Machine-learning estimates, not calculations

| Compound | Theory | Remark | Work of separation per unit area [J m⁻²] |
|---|---|---|---|
| F-43m ScNiBi(100) on I4/mmm Cs2HgO2(001) | estimated r2SCAN+rVV10 | - | 0.82 |
| film of Pd3S(001) on DyH2(110) | estimated r2SCAN+rVV10 | - | 3.07 |
| film of AlF3(10-14) on Na2Se(110) | estimated r2SCAN+rVV10 | - | 1.02 |
| Pm-3m LiTl(110) on C2/m Nb6C5(11-1) | estimated r2SCAN+rVV10 | - | 2.02 |
| film of NbSe2(0001) on Nb3B4(101) | estimated r2SCAN+rVV10 | - | 1.99 |
| P42/nmc Nb4O5(100) on Pm-3m CoAl(110) | estimated r2SCAN+rVV10 | - | 3.4 |
| film of Pt(111) on PrPt2(111) | estimated r2SCAN+rVV10 | - | 4.25 |
| Fm-3m InTe(111) on Pa-3 PdSb2(111) | estimated r2SCAN+rVV10 | - | 1.77 |
| Fm-3m Co2MnSi(111) on P63/mmc Lu(0001) | estimated r2SCAN+rVV10 | - | 4.15 |
| film of NiSb2(010) on NbAs(001) | estimated r2SCAN+rVV10 | - | 2.7 |
| film of Pd4S(100) on CdCl2(0001) | estimated r2SCAN+rVV10 | this method failed a lab check: work of separation | 0.52 |
| I4/mmm La2BiO2(103) on Im-3m Fe(110) | estimated r2SCAN+rVV10 | - | 1.81 |
| film of TiGe2(111) on In(110) | estimated r2SCAN+rVV10 | - | 1.23 |
| film of Na(111) on PbF2(110) | estimated r2SCAN+rVV10 | this method failed a lab check: work of separation | 0.71 |
| film of YB2(10-11) on Ar(100) | estimated r2SCAN+rVV10 | this method failed a lab check: work of separation | 0.22 |
| film of Pd7Se2(001) on IrGe(011) | estimated r2SCAN+rVV10 | - | 2.53 |